# Values estimated by a neural network for known or invented materials (not calculations)

When Y4Cu6MnS10 [P-1] is calculated with ML-r²SCAN, the m_h* is 1.86 m₀.

We ran ML-r2SCAN+rVV10 on a two-layer NbHfS4 slab (remark: this method failed a lab check) and found that its interfacial work of separation is 0.324 J m-2.

We ran ML-HSE06 on Ba2CaCuF14In2 [C2/c, monoclinic] and found that its clamped-ion dielectric permittivity ε(∞) is 2.30.

We ran ML-r²SCAN on the (110) surface of Co3Al2Tl3O12 [Ia-3d] and found that its valence band maximum below the vacuum level is 5.98 eV.

When the interface between Ir2Si and AlGaN2 (10-10) is calculated with ML-r²SCAN, the interface energy per unit area is 1.53 J m-2.

When Ni3O8Pd [R-3m, rhombohedral] is calculated with ML-r²SCAN, the m_h* is 3.7 m₀.

We ran ML-r²SCAN on a neutral S vacancy in Ag2ZnSiS4 [P1] (S-rich) and found that its E_f is 2.46 eV.

We ran ML-r2SCAN with HSE06 band edges on a Zr dopant on a Bi site in BiO19Ta7 [P-6c2, hexagonal] (in the growth that favours it most) (remark: further charges may be stable) and found that its formation energy for E_F in the middle of the band gap is 0.15 eV.